Estimated by a model fitted to DFT

According to surrogate HSE06, a Hf vacancy adjacent to a Si vacancy (VHf–VSi) in hafnium silicate in I4$_{1}$/amd, no. 141 (remark: shallow levels aren't counted) has a transition level above valence band (-2/-4) of 2.41 eV.
At the ML-estimated HSE06 level, substitutional P on the Hf site adjacent to substitutional Si on the Hf site (PHf–SiHf) in polar orthorhombic hafnium oxide in Pca2$_{1}$, no. 29 (remark: shallow levels aren't counted) shows a transition level above valence band (-1/-3) of 5.08 eV.
At the ML-estimated HSE06 level, substitutional C on the O site adjacent to substitutional Hf on the Sn site (CO–HfSn) in alpha-tin monoxide (remark: shallow levels aren't counted) shows a transition level above valence band (+4/0) of 0.23 eV.
At the surrogate HSE06 level, a Si-on-C antisite defect adjacent to a C vacancy (SiC–VC) in 4H-silicon carbide (remark: shallow levels aren't counted) shows a transition level above valence band (+2/+1) of 1.49 eV.